La₃S₄ (space group Cmmm)
functional: ML-r²SCAN
resistivity at 300 K: 47 μΩ cm

Im-3m Fe(110) on P63/mmc WS2(0001)
functional: ML-r²SCAN+rVV10 with HSE06 band edges
remark: this method failed a lab check
electron barrier: 0.7 eV

stack of two CdBi₂S₄ monolayers
functional: ML-r²SCAN+rVV10
remark: this method failed a lab check
work of separation: 0.41 J/m²

AcLaCe₂O₄ (space group P4₂/m)
functional: ML-r²SCAN
energy of formation: -3.0 eV per atom